formula; symmetry; method; shear modulus [GPa]
CrMn2SiC; I4/mcm; ML-r2SCAN; 100